Estimates, from a fitted model

Columns: ML-estimated formation energy [eV/atom]; ML-estimated rigidity [gigapascals]; ML-estimated Young's modulus E [GPa]; ML-estimated average atomic volume [Å³]; ML-estimated melting point [K]
BeB2O4: -2.88 133 323 7.60 1534
Bi₂Ag₃Te₆: -0.14 14.7 39.8 29.2 782
PrSH: -1.72 55 131 17.48 1819
Fd3̄m C₀.₉₉B₀.₀₁: -0.03 524 1116 5.71 2367
LaRh: -0.71 20.2 57 23.2 1487
I₅V: -0.35 5.8 15.1 38.3 494
Fm-3m TiNi2Ga0.75H0.25: -0.45 62 166 12.11 1553
PbNi₃: -0.01 53 145 13.51 1264
Pmn21 Te2SeO7: -0.99 19.9 51 14.89 809
FeH4S2NO8: -1.24 18.3 45.5 10.38 617
PbIr₂Zr: -0.49 58 156 17.38 1903
KH2: -0.25 10.1 24.2 17.60 704
CoS1.72Se0.2: -0.53 59 150 14.70 1271
Ge₃Au₂: -0.01 27.9 80 18.74 685
SrH₄Se₂Cl₂: -0.98 9.3 23.9 19.15 536
Sc2GaN3: -1.56 111 281 11.35 2110